1. Sn(100)/BaWO$_4$(001) stack: ML-r2SCAN+rVV10 (remark: this method failed a lab check) work of separation 0.4 J/m2
2. C$_2$H$_7$GdO$_8$S [P$\bar{1}$, no. 2], (102) facet, from the bulk band edges: ML-r2SCAN+rVV10 ionization energy 7.4 eV
3. Sr3Si2As4 [C2/c], Te on As's site: ML-DFT-HSE06 (remark: further charges may be stable) (+/0) charge transition level above the VBM 1.5 eV
4. Sr2Al2F10·H2O [Cmce]: ML-DFT-r2SCAN high-frequency dielectric constant ε$_∞$ (r2SCAN) 2.1
5. C$_2$H$_4$MgBr$_2$N$_4$ [P2$_1$/c, no. 14]: ML-r2SCAN+rVV10 G 10 GPa
6. face-centered cubic Na, silver dissolved at low concentration: ML-DFT-r2SCAN enthalpy of dissolution of the solute from its elemental form 0.2 eV
7. La4AlCo4Ni [P3m1]: ML-DFT-r2SCAN unscreened plasma frequency 2.0 eV
8. VTe$_2$ contact to BiOCl monolayer: ML-r2SCAN+rVV10 ideal work of separation (unrelaxed) 0.2 J/m2
9. scandium indium bismuth nitride Sc$_8$InBiN$_6$ [P6$_3$/mmc, no. 194], (20$\bar{2}$1) facet: ML-DFT-r2SCAN surface energy 1.4 J/m2
10. VLi$_2$OF$_4$ [Cmcm, no. 63]: ML-r2SCAN+U G 36 GPa
11. strontium magnesium oxide SrMg$_2$O$_3$ [Immm, no. 71], Li interstitial defect ($\mathrm{Li_{i}}$): an ML model of the study of a defect (r2SCAN, against HSE06's band edges) (remark: further charges may be stable) defect formation energy at mid-gap under the most favorable growth conditions 0.7 eV
12. yttrium aluminum oxide Y$_3$AlO$_6$ [Cmc2$_1$, no. 36], (010) facet, from the bulk band edges: ML-DFT-r2SCAN ionization energy 7.2 eV
13. francium lithium americium oxide FrLi$_4$Am$_2$O$_5$ [P$\bar{3}$1m, no. 162]: ML-r2SCAN+U unscreened plasma frequency 0.8 eV
14. lithium lutetium sulfide LiLuS$_2$ [R$\bar{3}$m, no. 166]: ML-DFT-HSE06 electronic contribution to the dielectric constant 5.1
15. Pd2Ga on AlN(000-1): ML-DFT-r2SCAN interfacial energy 2.2 J/m2
16. a-HfO$_2$-Y$_2$O$_3$-ZrO$_2$ (27.9 mol% ZrO$_2$ and 21.2 mol% Y$_2$O$_3$, balance HfO$_2$): ML-r2SCAN+rVV10 (remark: a learned potential made the glass) mass density ρ$_m$ 7.1 g/cm^3